Estimates for ideal, clean interfaces

At the estimated r2SCAN+rVV10 level, Rh(100) (Fm-3m)/Ag2GeO3(001) (P212121) (remark: this method failed a lab check: work of separation) shows a work of separation (WoS) of 2.57 J m-2.
According to estimated r2SCAN+rVV10, TaN(10-10) (P-62m)/Al4C3(0001) (R-3m) (remark: this method failed a lab check: work of separation) has a work of separation (WoS) of 2.86 J m-2.
According to estimated r2SCAN+rVV10, TaNi2(110) (I4/mmm)/Li3P(10-10) (P63/mmc) (remark: this method failed a lab check: work of separation) has a work of separation (WoS) of 2.09 J m-2.
According to estimated r2SCAN+rVV10, F-43m ZnSe(110) on Pnma YScO3(100) has a work of separation (WoS) of 1.17 J m-2.
According to estimated r2SCAN+rVV10, R-3m Bi(01-12) on Pn-3m Cu2O(110) (remark: this method failed a lab check: work of separation) has a work of separation (WoS) of 1.08 J m-2.
According to estimated r2SCAN+rVV10, HfS3(001) (P21/m)/CdTe(110) (F-43m) has a work of separation (WoS) of 0.18 J m-2.
At the estimated r2SCAN+rVV10 level, Si-terminated W5Si3(110) covered by Co(0001) (remark: this method has passed no lab check, and failed one on pairs that react) shows an interfacial cleavage energy of 4.2 J m-2.
At the estimated r2SCAN+rVV10 level, Pm-3m HoMg(110) on P42/mnm SnO2(110) (remark: this method failed a lab check: work of separation) shows a work of separation (WoS) of 3.77 J m-2.